Mn_Ga in tetragonal LiGa₃As₂S₂ (space group P4̄m2) was studied in ML-r2SCAN with HSE06 band edges (remark: further charges may be stable), where its transition level above valence band (0/-1) equals 0.48 eV.

monoclinic SrCaGa₂SnP₄O₁₆ (space group P2₁/c) was studied in ML-r2SCAN, with HSE06's ε∞, where its static permittivity equals 10.7.

rhenium in titanium at 800 K was studied in ML-DFT (r2SCAN), where its free energy of segregation to grain boundaries equals -0.44 eV.

The (101̄0) facet of hexagonal AlY₄N₃ (aluminum yttrium nitride) (space group P6₃/mmc) was studied in ML-DFT (r2SCAN), where its surface energy equals 1.21 J/m2.

Within ML-r2SCAN and r2SCAN+rVV10, orthorhombic Cd₂ZnS₃ (cadmium zinc sulfide) (space group Imm2) is found to have an electronic permittivity of 5.50.

RuAl(110) on top of Ti-terminated PbTiO₃(100) (tetragonal perovskite structure) was studied in ML-r2SCAN+rVV10 (remark: this method failed a lab check), where its work of separation equals 1.73 J/m².

Within ML-r2SCAN+rVV10, a-Hf₄₆S₅₄ (remark: a learned potential made the glass) is found to have a formation energy of -1.58 eV/atom.

trigonal Cu₃P₂S₈ (space group P3̄m1) was studied in ML-r2SCAN+rVV10 (remark: without LO-TO splitting), where its top optical phonon equals 633 cm-1.